# Learned estimates of DFT results for possibly hypothetical materials (not first-principles results)

Calculations on a dilute Si solute in Nb [Im-3m] with ML-r²SCAN yield an enthalpy of solution from the pure element of -1.1 eV.

Calculations on single-layer WSSe (Se side down) on a zinc(10-10) electrode with ML-r2SCAN+rVV10 with HSE06 band edges (remark: this method failed a lab check) yield a Schottky barrier to the conduction band of 1.0 eV.